Rough figures, taken from calculations and perturbed at random.

Entry for the Amm2 BaTiO$_{3}$(100)/P2$_{1}$/c Ag$_{2}$SiS$_{3}$(001) heterointerface: approximate r2SCAN+rVV10 with HSE06 band edges conduction band step from Ag$_{2}$SiS$_{3}$ to BaTiO$_{3}$ = 1.35 eV.
We consider Zn_Ge or Zn_Si at the Si$_{0.5}$Ge$_{0.5}$/Si(001) interface (0.84 × 10¹⁴ atoms per square centimeter) (remark: the alloy is an ordered stand-in), for which the approximate r²SCAN energy change on moving the impurity from bulk silicon to the interface is about -0.49 eV.
In this work, the metastable double acceptor level (1-/2-) above E$_{v}$ for C on Si's site in beta-Si3N4 (P63/m) at the approximate HSE06 level is about 4.39 eV.
The approximate HSE06 functional places the metastable transition level (5+/4+) below E$_{c}$ for C on O's site next to Fe on Ga's site in beta-Ga2O3 (C2/m) (remark: the host may rearrange around C_O–Fe_Ga(+5); C_O–Fe_Ga(+5) may not be converged) at about 1.87 eV.
Note that the approximate r2SCAN+rVV10 work of separation for Pnnm PtGe$_{2}$(101) on top of F$\bar{4}$3m ScPdSb(100) (remark: this method failed a lab check: work of separation) is 2.00 J/m2.
Applied to La0.5Bi0.5Ga0.25Lu0.75O3/PbZrO3 on La0.5Bi0.5Ga0.25Lu0.75O3(001) (remark: this method failed a lab check: barrier for electrons), approximate dielectric-dependent hybrid+SOC gives the conduction band step from La$_{0.5}$Bi$_{0.5}$Ga$_{0.25}$Lu$_{0.75}$O$_{3}$ to PbZrO$_{3}$ as about -0.5 eV.
Approximate r²SCAN energy of the highest saddle point for an impurity jump for vacancy-mediated N diffusion on the O sublattice in zirconium silicate (I4$_{1}$/amd, zircon-type, q=-1) (remark: At the highest saddle the closed shell isn't the lowest electronic state): 4.1 eV.
